Surrogate-model predictions

At the ML-r2SCAN+rVV10 level, a film of Zr$_3$Te(110) on PdSi(111) shows a separation work of 4.3 J m-2. According to ML-r2SCAN+rVV10, a film of NbGe$_2$(10$\bar{1}$0) on Zr$_2$InN(10$\bar{1}$0) has a separation work of 2.5 J m-2.